Au$_{2}$RhBe$_{2}$ in P4/mbm; ML-r2SCAN meta-GGA; plasma frequency 5.44 eV
kesterite Cu$_{2}$ZnSiTe$_{4}$; ML-r2SCAN meta-GGA; electronic permittivity by r2SCAN 11.1
Ge–Sb–Te–S glass (24 at.% Ge, 23 at.% Sb, 23 at.% Te and 30 at.% S); ML-r2SCAN+rVV10 (remark: a learned potential made the glass); Young's modulus 24.3 GPa
ZnSiAs2 in I-42d; ML-r2SCAN meta-GGA; hole mass 0.35 m_e
β-Ga2O3/β-Al1.5Ga0.5O3 on β-In0.5Ga1.5O3(010); an ML model of a dielectric-dependent hybrid + SOC (remark: this method failed a lab check); electron barrier from the first layer into the second 1.34 eV
Cs$_{2}$AcPuO$_{6}$ in Fm$\bar{3}$m; ML-r2SCAN+U (remark: without LO-TO splitting); top optical phonon 692 cm⁻¹
Ni4SnAs3 in P-6m2, (11-20) surface; an ML model of the study of adsorption in HSE06+D4 (starting from r2SCAN+rVV10's structures); adsorption energy of CO by HSE06+D4 -1.43 eV
(Ba,Tm)O$_{x}$-inserted amorphous SiO$_{2}$/HfO$_{2}$ (inserted cations: 50% Ba, 50% Tm); ML-r2SCAN meta-GGA (remark: a learned potential made the glass; this method failed a lab check; the HfO2 is largely crystalline); threshold shift -0.888 V
MgS/AlAs0.375P0.625 on GaAs(110); ML-HSE06 + SOC (remark: this method failed a lab check); electron barrier from the first layer into the second -0.41 eV
Ti$_{2}$InOs(110) surface in P4/mmm; ML-r2SCAN meta-GGA; work function 4.40 eV
SrLu2O4 in R3m; ML-r2SCAN meta-GGA; bulk modulus 125 GPa
cubic BaO (100) deposited on cubic InAs (100); ML-r2SCAN+rVV10 with HSE06 band edges; valence offset (film less substrate) -1.81 eV